ML-r2SCAN+U predicts that EuMo(PO$_{4}$)$_{2}$ (P$\bar{1}$, #2) has an estimated E$_{g}$ of 0.00 eV. ML-r2SCAN meta-GGA gives the (100) facet of Ba$_{2}$Ge$_{3}$AsF$_{13}$ (P$\bar{4}$2m, #111) a valence band maximum below the vacuum level of 6.57 eV. ML-r2SCAN meta-GGA gives the (0001) facet of Ba$_{3}$Dy$_{4}$O$_{9}$ (R32, #155) (from the bulk band edges) (remark: 4f levels left out) a valence band maximum below the vacuum level of 2.11 eV. ML-HSE06 hybrid DFT gives a Dy atom occupying a Ra lattice site in RaSnO3 (radium tin oxide) (Pm-3m) (remark: further charges may be stable; 4f levels left out) a transition level ε(1+/0) measured from the VBM of 2.24 eV. ML-r2SCAN meta-GGA predicts that Sr$_{3}$(AlO$_{3}$)(PO$_{4}$) (P6$_{3}$mc, #186) has a B$_{0}$ of 88 GPa. ML-r2SCAN+rVV10 predicts that a neutral Pt vacancy in K4GaPt3 (C2/m) (Pt-rich) has a defect formation enthalpy ΔH$_{f}$ of 0.91 eV. ML-r2SCAN meta-GGA gives VCo$_{4}$Cu$_{5}$Ni$_{4}$Pt$_{2}$ (C2/c, #15) a Drude plasma frequency of 3.52 eV. ML-r2SCAN with HSE06 band edges predicts that CoSi on 3C-SiC(001) (remark: this method failed a lab check) has a φ$_{Bn}$ of 0.50 eV. ML-r2SCAN+rVV10 with HSE06 band edges gives interstitial H in SbN (Pbcn) (in the growth that favours it most) (remark: further charges may be stable) an energy of defect formation with the Fermi level at the gap centre of 0.86 eV. ML-r2SCAN meta-GGA gives HfV$_{2}$Co (Pmma, #51) a ρ(300 K) of 38.4 uOhm cm. ML-r2SCAN meta-GGA predicts that the (201) facet of Na$_{3}$InAs$_{2}$ (P2$_{1}$/c, #14) (from the bulk band edges) has a valence band maximum below the vacuum level of 3.30 eV. ML-r2SCAN meta-GGA gives melt-quenched amorphous Ni$_{41}$Fe$_{24}$Y$_{20}$Cu$_{15}$ (at.%) (remark: a learned potential made the glass) a gravimetric density of 7.24 g/cm³. ML-r2SCAN+rVV10 gives amorphous Si77Zr12Ca11 oxide (remark: a learned potential made the glass) a formation energy per atom (E$_{form}$) of -3.08 eV per atom. ML-r2SCAN meta-GGA predicts that Ba$_{5}$Ru$_{2}$O$_{9}$Cl$_{2}$ (P6$_{3}$/mmc, #194) (at 300 K) has a κ$_{lat}$ without phonon-isotope scattering of 1.17 W/(m K). ML-r2SCAN with HSE06's shift gives glassy Ge$_{25}$As$_{5}$Te$_{27}$Se$_{43}$ (at.%) (remark: a learned potential made the glass; this method failed a lab check) an estimated Tauc gap of 1.05 eV. ML-r2SCAN0 predicts that ScZrF7 (P21) has an optical permittivity ε$_{opt}$ of 2.16. ML-r2SCAN+U predicts that ZnTiV$_{2}$O$_{8}$ (P$\bar{1}$, #2) has an optical permittivity ε$_{opt}$ of 5.43. ML-r2SCAN+rVV10 gives the MoS$_{2}$ monolayer/Re(10$\bar{1}$0) interface a work per unit area to rigidly separate the interface of 1.85 J/m². ML-r2SCAN meta-GGA predicts that MoSi$_{62}$As (R3m, #160) has an E$_{f}$ of 0.07 eV per atom. ML-r2SCAN+U gives the (110) facet of yttrium orthoniobate (YNbO$_{4}$) (C2/c, #15) (from the bulk band edges) a valence band maximum below the vacuum level of 5.68 eV. ML-r2SCAN meta-GGA gives RbAl6Si2F27 (C2) an estimated E$_{g}$ of 7.67 eV. ML-r2SCAN+rVV10 gives La3Ti4CrBi9Br12O23 (P1) an electron effective mass m* of 5.6 mₑ. ML-r2SCAN+rVV10 gives RbHfAsS (P21/m) an electron effective mass m* of 0.47 mₑ. ML-r2SCAN meta-GGA gives the (110) surface of VPd (Cmmm) a workfunction of 4.32 eV.